Neural-network predictions for known or invented materials

* indium molybdenum chloride (In2Mo3Cl9) (No. 12): ML-r2SCAN meta-GGA m_h 2.78 m_0
* double perovskite Ca2NiWO6: ML-r²SCAN+U m_h 4.7 m_0
* CsV3O8 (caesium trivanadate) (No. 140): ML-r2SCAN meta-GGA m_h 4.9 m_0
* ZnSiSbAs (No. 9): ML-HSE06 with spin-orbit coupling where it matters, averaged at 300 K, over all directions HSE06 mean hole effective mass m_h* 0.253 m_0
* silver cobalt iodide (AgCoI3) (No. 2): ML-r²SCAN+U m_h 1.65 m_0
* potassium tantalum oxide (K5TaO5) (No. 15): ML-r2SCAN meta-GGA m_h 16.2 m_0
* C18H12Br2O2 (No. 4): ML-r2SCAN meta-GGA m_h 6.3 m_0
* thallium lithium aluminum chloride (Tl2LiAlCl6) (No. 82): ML-r²SCAN+rVV10 m_h 2.31 m_0
* strontium cobalt fluoride (SrCoF4) (No. 5): ML-r²SCAN+U m_h 29.3 m_0
* ZrGeTe3Se (Cmc21): ML-r²SCAN+rVV10 m_h 0.47 m_0
* C18H9BBrF2N3 (No. 2): ML-r²SCAN+rVV10 m_h 4.1 m_0
* Si7H6BFO3 (P-1): ML-r²SCAN+rVV10 m_h 1.43 m_0
* Ca5As3F (No. 140): ML-r²SCAN+rVV10 m_h 0.45 m_0
* Ta2O5 (ditantalum pentoxide) (No. 165): ML-r²SCAN+rVV10 m_h 2.74 m_0
* radium nickel tungsten oxide (Ra2NiWO6) (No. 225): ML-r²SCAN+U m_h 3.06 m_0
* Sr2MgH4F2 (No. 139): ML-r²SCAN, averaged at 300 K, over all directions average effective mass of holes 0.63 m_0
* Ca8H10Br3Cl3O5 (No. 4): ML-r²SCAN+rVV10 m_h 7.9 m_0
* cesium tin antimonide (CsSnSb) (No. 186): ML-r²SCAN+rVV10 m_h 0.278 m_0
* cerium thorium oxide (CeTh7O16) (No. 225): ML-r2SCAN meta-GGA m_h 1.95 m_0
* NaSr9AgSb2Te4Br6 (No. 74): ML-r²SCAN+rVV10 m_h 0.74 m_0
* strontium scandium sulfide (SrSc2S4) (No. 122): ML-r2SCAN meta-GGA m_h 0.99 m_0
* RbSb2(C2O4)F5 (No. 221): ML-r2SCAN meta-GGA m_h 0.76 m_0
* CaMg7Ni4Br24 (C2/m): ML-r²SCAN+U+rVV10 m_h 2.84 m_0
* Te(NH3)2(OH)Cl·H2O (No. 14): ML-r²SCAN+rVV10 m_h 4.9 m_0
* Ca4SnO5 (C2/m): ML-r²SCAN+U m_h 1.31 m_0
* BiSbSe4 (No. 2): ML-r²SCAN+rVV10 m_h 0.97 m_0
* calcium samarium gallium oxide (CaSmGaO4) (No. 107): ML-r2SCAN meta-GGA m_h 1.51 m_0
* francium strontium tantalum oxide (Fr2SrTa2O7) (No. 139): ML-r²SCAN, averaged at 300 K, over all directions average effective mass of holes 3.4 m_0
* ordered HfSn0.5Ge0.5O4 (No. 121): ML-r2SCAN meta-GGA m_h 3.01 m_0
* Na6CaBr8 (Fm-3m): ML-r²SCAN+rVV10 m_h 2.85 m_0
* C11H12N2O2 (No. 2): ML-r²SCAN+rVV10 m_h 7.8 m_0
* thulium titanium oxide (Tm2TiO5) (No. 62): ML-r2SCAN meta-GGA m_h 2.50 m_0